## monoclinic Mo2MgO4 [Cm]
ML-r²SCAN+U results
electron effective mass m*: 2.20 m_e

## Ga5Lu3O12 garnet, N_O defect
ML-HSE06 results
remark: further charges may be stable
(+1/0) CTL above the VBM: 1.83 eV

## MgTiSi2O6 [P-1], at 300 K
ML-r²SCAN+U results
lattice thermal conductivity κ_pure of isotopically pure material: 10.8 W/(m·K)

## cubic ScAgRb2F6 [Fm-3m]
ML-r²SCAN results
shear modulus μ: 14.6 GPa

## cubic Ti8CP7 [Fm-3m], interchange of one C atom and one P atom, charge: 0
ML-r²SCAN results
formation energy of a close antisite pair: 1.94 eV

## MnB2 [P6/mmm]
ML-PBEsol results
bulk resistivity at room temperature: 25.0 μΩ cm

## amorphous Si32Te52Se16 (at.%)
ML-r²SCAN+rVV10 results
remark: a learned potential made the glass
ρ: 4.15 g/cm^3

## amorphous Hf30Mg13Sb8Te49 (at.%)
ML-r²SCAN+rVV10 results
remark: a learned potential made the glass
modulus of elasticity in tension: 44.6 GPa

## tetragonal CrMoTi4 [P4/mmm]
ML-r²SCAN results
estimated band-gap energy: 0.00 eV

## tetragonal Cd14GeSe16 [I-42m]
ML-r²SCAN+rVV10 results
electron effective mass m*: 0.118 m_e

## ScAl3 in contact with In2AsP(110)
ML-r²SCAN results
specific interface energy γi: 0.44 J m-2

## Ti5P2Te4 (2L)
ML-r²SCAN+rVV10 results
remark: this method failed a lab check
interlayer separation energy: 0.379 J m-2

## monoclinic RuCoAs4 [P2/m], (110) surface plane
an ML model of the study of adsorption in HSE06 (starting from r²SCAN+rVV10's structures) results
HSE06-calculated hydrogen adsorption energy ΔE_H: -0.30 eV

## trigonal GeO2 [P3121], N_O defect
ML-PBE0 results
remark: further charges may be stable
(0/-1) CTL above the VBM: 3.97 eV

## KTi(N2HS2)(CN)2 [P21/c]
ML-r²SCAN+rVV10 results
electron effective mass m*: 3.2 m_e

## trigonal MnSc2K2Se6 [P312], (10-11) surface plane, from the bulk band edges
ML-r²SCAN+rVV10 results
ionization energy: 5.00 eV

## orthorhombic Ti3Si8PtO24 [Pbca]
ML-r²SCAN results
shear modulus μ: 52 GPa

## orthorhombic C10H12AgF4N2TaO3 [Cmme]
ML-r²SCAN+rVV10 results
electron effective mass m*: 5.5 m_e

## scandium sesquisulfide [Fddd], Eu substituting for Sc
ML-HSE06 results
remark: further charges may be stable
(+1/0) CTL above the VBM: 0.01 eV

## film of Zn(0001) on antifluorite-type Na2O(111)
ML-r²SCAN+rVV10 with HSE06 band edges results
n-SBH: 1.70 eV

## Hg0.25Zn0.75S/InP on In0.875Al0.125P(001)
ML-HSE06 + spin-orbit coupling results
remark: this method failed a lab check
conduction band offset ΔEc (positive if lower in the first layer): 0.08 eV

## tetragonal GaY4N5 [I4/m]
ML-r²SCAN results
shear modulus μ: 110 GPa

## tetragonal Nb3Hg2Sr2O10 [I4/mmm], (107) surface plane
ML-PBEsol results
surface formation energy: 0.71 J m-2

## HoPd2Tl [Fm-3m], (111) surface
ML-r²SCAN results
workfunction: 4.36 eV